Estimated by a model fitted to DFT

HfO2 (hafnium oxide) (No. 29), Mn–Fe defect pair (Mn_i–Fe_Hf) by ML-predicted HSE06 -> binding energy of the complex (energy cost of separating the pair) for neutral defects 3.61 eV
zinc-blende InP, W–Be defect pair (WIn–BeIn) by surrogate HSE06 -> binding energy of the complex (energy cost of separating the pair) for Be_In (q = -1) + W_In (q = +2) -> (Be_In-W_In) (q = +1) 0.54 eV
zinc-blende GaAs (No. 216), K–Hf defect pair (K_i–Hf_Ga) by estimated HSE06 -> binding energy of the complex (energy cost of separating the pair) for Hf_Ga (q = +1) + K_i (q = +1) + 2 e⁻ -> (Hf_Ga-K_i) (q = 0) -0.03 eV
4H-SiC (P63mc), Hf on C's site next to a vacancy of C by ML-predicted HSE06 -> binding energy of the complex (energy cost of separating the pair) for Hf_C (q = +1) + V_C (q = +2) -> (Hf_C-V_C) (q = +3) 1.11 eV
C (No. 227), Mn–Mg defect pair (Mn_i–Mg_C) by surrogate HSE06 -> binding energy of the complex (energy cost of separating the pair) for Mg_C (q = -2) + Mn_i (q = +1) -> (Mg_C-Mn_i) (q = -1) 4.02 eV
θ-Al2O3 (No. 12), vacancy–Br defect pair (VAl–BrO) by ML-estimated HSE06 -> binding energy of the complex (energy cost of separating the pair) for Br_O (q = +1) + V_Al (q = 0) -> (Br_O-V_Al) (q = +1) 3.81 eV
quartz (SiO2) (No. 154), Zn–As defect pair (ZnSi–AsSi) by surrogate HSE06 -> binding energy of the complex (energy cost of separating the pair) for As_Si (q = +1) + Zn_Si (q = 0) -> (As_Si-Zn_Si) (q = +1) 0.67 eV
beta-Ga2O3 (C2/m), Ca on Ga's site next to Mn on Ga's site by ML-predicted HSE06 -> binding energy of the complex (energy cost of separating the pair) for EF at the CBM -0.46 eV
wurtzite ZnO, Mn–Nb defect pair (Mn_i–Nb_Zn) by ML-estimated HSE06 -> binding energy of the complex (energy cost of separating the pair) for Nb_Zn (q = +2) + Mn_i (q = +2) -> (Nb_Zn-Mn_i) (q = +4) -1.24 eV
HfZrO4 (Pc), Cu on Zr's site next to Mg on Zr's site, an ordered alloy by ML-HSE06 -> binding energy of the complex (energy cost of separating the pair) for Cu_Zr (q = 0) + Mg_Zr (q = +1) -> (Cu_Zr-Mg_Zr) (q = +1) 1.23 eV
rutile GeO2 (No. 136), Na–Fe defect pair (NaGe–FeGe) by estimated HSE06 -> binding energy of the complex (energy cost of separating the pair) for neutral defects 1.28 eV
wurtzite GaN (No. 186), Zn–Cd defect pair (ZnGa–CdGa) by estimated HSE06 -> binding energy of the complex (energy cost of separating the pair) for Cd_Ga (q = 0) + Zn_Ga (q = 0) -> (Cd_Ga-Zn_Ga) (q = 0) 0.36 eV
2H-WSe2, Cu–Si defect pair (Cu_i–Si_W) by ML-estimated HSE06 -> binding energy of the complex (energy cost of separating the pair) for Si_W (q = -1) + Cu_i (q = +1) -> (Si_W-Cu_i) (q = 0) 0.63 eV
wurtzite AlN (P63mc), Se on N's site next to interstitial Fe by estimated HSE06 -> binding energy of the complex (energy cost of separating the pair) for Se_N (q = +1) + Fe_i (q = 0) -> (Se_N-Fe_i) (q = +1) 0.23 eV
h-BN, La–Cd defect pair (LaB–CdB) by ML-HSE06 -> binding energy of the complex (energy cost of separating the pair) for EF at the VBM 0.95 eV
monoclinic ZrO2 (P21/c), Si on Zr's site next to Zn on Zr's site by ML-predicted HSE06 -> binding energy of the complex (energy cost of separating the pair) for neutral defects 1.01 eV
rutile SnO2 (No. 136), vacancy–Mo defect pair (VO–MoSn) by surrogate HSE06 -> binding energy of the complex (energy cost of separating the pair) for Mo_Sn (q = +1) + V_O (q = +1) -> (Mo_Sn-V_O) (q = +2) 0.34 eV
MgO (Fm-3m), B on Mg's site next to Be on Mg's site by ML-HSE06 -> binding energy of the complex (energy cost of separating the pair) for B_Mg (q = +1) + Be_Mg (q = +1) -> (B_Mg-Be_Mg) (q = +2) 0.69 eV
InGaZnO4 (P2/m), Li on Zn's site next to Re on In's site, an ordered alloy by estimated HSE06 -> binding energy of the complex (energy cost of separating the pair) for Li_Zn (q = -1) + Re_In (q = +2) -> (Li_Zn-Re_In) (q = +1) 0.71 eV
diamond-cubic Ge (Fd-3m), N on Ge's site next to interstitial F by ML-HSE06 -> binding energy of the complex (energy cost of separating the pair) for EF at midgap 1.06 eV
sinoite (Si2N2O), Zn–Be defect pair (ZnSi–BeSi) by ML-HSE06 -> binding energy of the complex (energy cost of separating the pair) for Be_Si (q = -1) + Zn_Si (q = 0) -> (Be_Si-Zn_Si) (q = -1) 1.01 eV
diamond cubic Si, Li–C defect pair (Li_i–C_i) by surrogate HSE06 -> binding energy of the complex (energy cost of separating the pair) for neutral defects 1.34 eV
C-type Sc2O3, Cu–Re defect pair (Cu_i–Re_Sc) by ML-HSE06 -> binding energy of the complex (energy cost of separating the pair) for Re_Sc (q = 0) + Cu_i (q = +1) -> (Re_Sc-Cu_i) (q = +1) 0.74 eV
beta-Si3N4, Zn–Si defect pair (ZnSi–SiN) by ML-HSE06 -> binding energy of the complex (energy cost of separating the pair) for Si_N (q = -1) + Zn_Si (q = -2) -> (Si_N-Zn_Si) (q = -3) -0.72 eV